Au3Pd4Ge (I4/mmm) | ML-r2SCAN, quasi-harmonic to first order | average linear CTE at 300 K (r2SCAN) 15.6 ppm/K
Fm-3m Au(110) on P42/mmc PtS(112) | ML-r2SCAN+rVV10 (remark: this method failed a lab check) | separation work 1.70 J m⁻²
interface of Ca0.5Pb0.5Zr0.5Sn0.5O3 with LaAlO3 grown on CaTiO3(001) | an ML model of a dielectric-dependent hybrid with spin–orbit coupling (remark: this method failed a lab check) | VBO (Ca0.5Pb0.5Zr0.5Sn0.5O3 relative to LaAlO3) 1.16 eV
NaAcO2 (I41/amd), Na and Ac on each other's sites, charge: 0 | ML-r2SCAN | energy required to interchange two atoms on nearby lattice sites 1.03 eV